Output of a DFT surrogate for real and hypothetical materials (not simulated directly)

Ni1 O6 Sb1 Sc2 (space group I212121) was studied in ML-PBEsol+U, where its static ε_r equals 18.8. Bi1 Hf1 La1 O5 (space group Cmcm) was studied in ML-DFT-r2SCAN, where its static ε_r equals 35.5. Ba1 F7 N1 (space group P-1) was studied in ML-DFT-r2SCAN, where its static ε_r equals 6.6. O3 V1 Zn1 (space group P-1) was studied in ML-DFT-r2SCAN, where its static ε_r equals 22.9. Ba2 Ge1 P4 Si1 (space group Cmc21) was studied in ML-HSEsol, where its static ε_r equals 15.2. C9H7N3OS (space group P-1) was studied in ML-r2SCAN, with HSE06's ε∞, where its static ε_r equals 4.18. Li1 S3 Th1 Tl1 (space group Cmcm) was studied in ML-r2SCAN+rVV10 and HSE06, where its static ε_r equals 19.4. Within ML-r2SCANh, Bi1 Lu1 O3 (space group C2/c) is found to have a static ε_r of 26.0. Within ML-DFT-r2SCAN, Ca9 Ge3 O2 (space group P-3m1) is found to have a static ε_r of 31.7. YLiSiSe4 (space group Imma) was studied in ML-DFT-r2SCAN, where its static ε_r equals 13.5. Within ML-r2SCAN and HSE06, Al1 Cu3 O6 Sc2 (space group P-3m1) is found to have a static ε_r of 10.7. Within ML-r2SCANh, Sr2MgGeB2O8 (space group C2/c) is found to have a static ε_r of 9.7. Ca1 Cr4 Cu1 F22 Mn3 (space group P2/c) was studied in ML-r2SCAN+U and HSE06, where its static ε_r equals 6.9. Within ML-r2SCAN and r2SCAN+rVV10, Ag1 Ga1 In1 Li1 Te2 (space group P-1) is found to have a static ε_r of 29.3. Fe6 Mo1 O12 (space group R-3) was studied in ML-DFT-HSE06, where its static ε_r equals 49.7. Within ML-r2SCAN+U and HSE06, B1 F5 Fe1 (space group C2/c) is found to have a static ε_r of 4.39. Within ML-DFT-r2SCAN, Ca36 H1 N11 Te18 (space group C2) is found to have a static ε_r of 17.7. Bi1 Li3 S3 (space group P-31m) was studied in ML-r2SCAN and r2SCAN+rVV10, where its static ε_r equals 28.0. Within ML-DFT-r2SCAN, Ca1 Ga1 N1 O1 (space group Pca21) is found to have a static ε_r of 11.5. Pd2 S3 Sr1 (space group P41212) was studied in ML-DFT-r2SCAN, where its static ε_r equals 16.4. Hf3 Mn2 O13 W2 (space group Cm) was studied in ML-r2SCAN+U and PBEsol+U, where its static ε_r equals 24.7. Li1 Na1 Nb6 O16 (space group Pm) was studied in ML-DFT-r2SCAN, where its static ε_r equals 51.5. Within ML-r2SCAN+U and HSE06, Al6 Co4 Mg5 Mn5 O30 (space group P-1) is found to have a static ε_r of 10.7. Ba2 Bi1 O12 Pd2 Sc3 (space group C2/m) was studied in ML-DFT-HSE06, where its static ε_r equals 19.8.